Output of a DFT surrogate for known or invented materials:

TaC on top of BAs(001) was studied in ML-r2SCAN, where its interface energy per unit area equals 1.53 J/m².